# Neural-network predictions for known or invented materials (not calculations)

## ZrCo2Zn20 [Fd-3m, No. 227]
ML-r2SCAN meta-GGA results
ħω_p: 3.0 eV

## Na2LiPS4 [I-4, No. 82]
ML-r²SCAN+rVV10 results
electron effective mass m*: 1.1 m₀

## melt-quenched amorphous Si0.78Y0.18Ti0.04O1.69N0.15
ML-r2SCAN meta-GGA results
remark: a learned potential made the glass
predicted energy gap including band tails: 3.2 eV

## chalcopyrite In0.5Ga0.5Sb, (001) surface, from the bulk band edges
ML-r²SCAN+rVV10 results
ionization potential (IP): 4.5 eV

## CuAl2S4 [P-4m2], (110) surface
ML-r2SCAN meta-GGA results
WF: 6.0 eV

## CuBSeS [Cc], F on S's site, in the growth that favours it most
ML-r²SCAN with HSE06 band edges results
remark: further charges may be stable
formation energy (EF = Eg/2): 2.3 eV

## In0.125Ga0.875Sb–In0.125Ga0.875As heterointerface, strained to InAs (001)
ML-HSE06+SOC results
remark: this method failed a lab check
conduction band offset of In0.125Ga0.875As with respect to In0.125Ga0.875Sb: -0.7 eV

## amorphous SiO2/HfO2 interface with 10.9×10¹⁴ cations per cm² (50% C, 50% Ta) added as an oxide layer
ML-r2SCAN meta-GGA results
remark: a learned potential made the glass; this method failed a lab check; the HfO2 is largely crystalline
Vth change: -0.41 V

## 1L-BiOBr supported on Nb (110)
ML-r²SCAN+rVV10 results
rigid work of separation: 0.7 J/m2

## MnMg2PdO6 [R3, No. 146]
ML-r2SCAN meta-GGA results
total (electronic + ionic) dielectric constant: 14

## Al0.75Ga0.25P–Al0.3125Ga0.6875As heterointerface, strained to AlP (001)
ML-HSE06+SOC results
remark: this method failed a lab check
conduction band offset of Al0.3125Ga0.6875As with respect to Al0.75Ga0.25P: 0.4 eV

## CuPd2Ca [I4/mmm], (213) surface
ML-r2SCAN meta-GGA results
WF: 3.2 eV